P-4m2 InGaAs2(100) [zincblende (110)] on P4/nmm TmOI(001) by ML-r2SCAN+rVV10 -> interfacial dipole shift 0.22 eV
Gd₂CuBrO₆ in I4/m, #87 by ML-r²SCAN -> width of the energy range where the principal components of Re ε differ in sign 0.034 eV
Fr2K2OF2 in I4/mmm by ML-r2SCAN+rVV10 -> in-plane (ab) electron effective mass 0.40 mₑ
CaPd2Al2 in I4/mmm by ML-r²SCAN -> plasmonic quality factor −ε_1/ε_2 at 633 nm 1.94
R-3m Y2C(10-14) on I4/mmm TiAl3(001) by ML-r2SCAN+rVV10 -> CPD -1.49 eV
Sr₃Ga(BO₃)₃ in R3̄, #148 by ML-r2SCAN+U -> predicted V(∂E_g^dir/∂V) -7.41 eV
Sr₂PdGaN in P2₁/m, #11 by ML-r²SCAN -> CIELAB lightness L* 64.4
SmCu3La4O12 in P63 by ML-r2SCAN+U -> density-of-states mass m_d* for holes 5.3 mₑ
Y₄BSeS₂ in I4̄m2, #119 by ML-r²SCAN -> spectral reflectance R(λ) at 650 nm 34.8 %
KMn₈O₁₆ in P1, #1 by ML-r2SCAN+U -> d ln μ/d ln V of the magnetic moment μ 0.21
LaMg13Ti2Ir2Ru4 in P-3m1 by ML-r²SCAN -> vibrational contribution to the free energy at 200 K 17.3 meV/atom
farringtonite-type MgCo₂(PO₄)₂, at a temperature of 300 K by ML-r2SCAN+U -> lattice heat diffusivity 2.20 mm²/s
Li6W10O33 in P-1 by ML-r2SCAN shifted to the HSE06 gap -> α_dir(589 nm) 0.0 per μm
MgSnSb in P2₁/m, #11 by ML-r2SCAN+rVV10 -> predicted electronic band gap E_g with SOC included 0.00 eV
Cd₃Si₃B₈As₅P₉ in I2₁2₁2₁, #24 by ML-r²SCAN -> maximum longitudinal piezoelectric strain coefficient 0.6 pC/N
BaMn₃Cr₈Ge₃As₂ in P4/mmm, #123 by ML-r²SCAN -> magnitude of the spin polarization at the Fermi level 1.0 %
AuGaO₃ in R3̄, #148 by ML-r2SCAN+U -> in-plane (ab) electron effective mass 1.93 mₑ
BaMgSc₂O₇(010) surface in P1̄, #2 by ML-r²SCAN -> height of occupied surface states above the valence-band maximum (VBM) 0.404 eV
KGaPo₂ in I4/mcm, #140 by ML-r2SCAN shifted to the HSE06 gap + spin-orbit coupling -> photovoltaic efficiency limit of a 0.5 μm film from direct optical transitions 6.6 %
Sr₇Li₇Ca₂Fe₁₀Cu₆O₄₈ in Cm, #8 by ML-r2SCAN+U -> ratio of bulk modulus to shear modulus 1.96
Pd₃Re₈Cu in R3m, #160 by ML-r²SCAN -> resistivity × MFP along the best axis 9.6 ×10⁻¹⁶ Ω m²
Y5O4(TeO3)2Br3 in C2/m by ML-r²SCAN -> integrated intensity of the strongest infrared absorption band 2280 km/mol
Hf₃NiPd₂Al₃ in P6̄, #174 by ML-r²SCAN -> density of states at the Fermi level with spin-orbit coupling 0.269 per eV per atom
NaSrInCrO₆ in F4̄3m, #216 by ML-HSE06 -> predicted electronic band gap E_g with SOC included 1.56 eV